Estimates from a network trained on simulations for real and hypothetical materials

[ML-r2SCAN+rVV10 with HSE06 band edges] C24H18Cu2I2N4O3 [C2], Va_H center (remark: further charges may be stable): (-1/0) defect level above the top of the valence band = 1.2 eV
[ML-DD-RSH-CAM] PdSiS3 [C2/m], S vacancy (remark: further charges may be stable): (-1/0) defect level above the top of the valence band = 2.4 eV